Rough figures, taken from calculations and perturbed at random.

Evaluating the charge-state transition level (0/-2) under the CBM for Mg on Hf's site next to Zr on Hf's site in HfO2 (Pca21) with approximate DFT-HSE06 gives 4.3 eV.
The short answer is that the approximate HSE06 (VASP, unrelaxed, k points: 2) electron injection barrier shift for silicon contacted by amorphous Ti0.50Si0.50 (sample 26) with B in place of Si at site 2 of plane 3 (4 neighboring Si atoms) is 0.55 eV.
The table lists the approximate HSE06 + spin-orbit coupling CBO (second layer relative to the first layer) for In0.6875Al0.3125As/In0.5Ga0.5As on InP(001) as -0.2 eV.
The approximate DFT-r2SCAN prediction for the band offset shift (Ge − Si) of the O interstitial at the interface between Ge and the Si(111) substrate (areal density 1.95 × 10¹⁴ cm⁻²) is about -0.02 eV.
In approximate DFT-HSE06, the metastable charge-state transition level (0/-1) under the CBM associated with a vacancy–N defect pair (V(Sc)–N(O)) in cubic Sc2O3 is 3.0 eV.
The predicted [0 0 1] migration barrier for S hopping between interstitial positions in rutile SnO2 (P4_2/mnm, #136, q=+2), using approximate DFT-r2SCAN, is 1.68 eV.
Within approximate DFT-HSE06, the site-energy difference ΔE (AlN interior − GaN interior) for substitutional As on the N site at the AlN/GaN(0001) interface (areal density 2.85 × 10¹⁴ cm⁻²) comes to 1.43 eV.
System: Fd-3m C(110) on I23 Bi12SiO20(110); functional: approximate r2SCAN+rVV10 with HSE06 band edges; VBO (film relative to the substrate): about -0.14 eV.
The short answer is that the approximate DFT-r2SCAN energy relative to the main interface site (As site, third atomic layer of GaAs) for substitutional Sb on the As site at the AlAs/GaAs(001) interface (areal density 1.56 × 10¹⁴ cm⁻²) is 0.0 eV.
The W_sep obtained with approximate r2SCAN+rVV10 for nickel (001) on top of rutile-type titanium dioxide (110) (remark: this method failed a lab check: a work of adhesion's change between two substrates) is about 2.05 J m⁻².
Entry for Be on Al's site next to Mg on Al's site in wurtzite AlN (P63mc): approximate DFT-HSE06 charge-state transition level (-1/-2) under the CBM = 4.15 eV.
With exchange and correlation described by approximate DFT-HSE06, the complex binding energy (neutral pair from neutral constituents, positive = bound) for a Sn–Ge defect pair (Sn(Si)–Ge(Si)) in alpha-quartz SiO2 (P3_221, #154) is 0.31 eV.
